## Ta2AuTi in Pmmm
ML-r2SCAN results
rms electron group velocity at EF: 3.90 ×10⁵ m/s